Estimated by a model fitted to DFT

Crystal  Functional  Remark  Work of separation [J m-2]
YRh2 (100)/Cr5B3 (001) interface  surrogate r2SCAN+rVV10  -  4.47
F-43m AlAs(110) on Immm Sr2PdO3(001)  surrogate r2SCAN+rVV10  -  0.92
Im-3m Ir3Ge7(100) on P-6m2 WC(10-10)  surrogate r2SCAN+rVV10  -  2.94
Al (100)/HfSiS (001) interface  surrogate r2SCAN+rVV10  -  0.45
SrPd2 (110)/LaCuO3 (11-20) interface  surrogate r2SCAN+rVV10  -  2.56
CsAgO (110)/Sr3Sn2O7 (100) interface  surrogate r2SCAN+rVV10  -  0.44
I4/mcm Co2B(101) on Fm-3m Ir(111)  surrogate r2SCAN+rVV10  -  5.07
MoP (10-10)/RhSi (100) interface  surrogate r2SCAN+rVV10  -  2.51
Pt2Si3 (0001)/TiRu (111) interface  surrogate r2SCAN+rVV10  -  5.2
CrO2 (100)/LaCd (100) interface  surrogate r2SCAN+rVV10  -  3.99
hexagonal NbN (10-12)/W2C (101) interface  surrogate r2SCAN+rVV10  -  5.01
VNi3 (101)/Ag2F (10-10) interface  surrogate r2SCAN+rVV10  -  3.1
Nb2Se (100)/NbC (100) interface  surrogate r2SCAN+rVV10  -  2.23
Ca2Si (100)/Te2SO7 (010) interface  surrogate r2SCAN+rVV10  -  0.98
Sr3SiO (010)/monoclinic HfZrO4 (001) [ferroelectric hafnia (100)] interface  surrogate r2SCAN+rVV10  -  1.6
Pm-3m LaPb3(110) on Fmmm Cs2P3(001)  surrogate r2SCAN+rVV10  this method failed a lab check: work of separation  0.3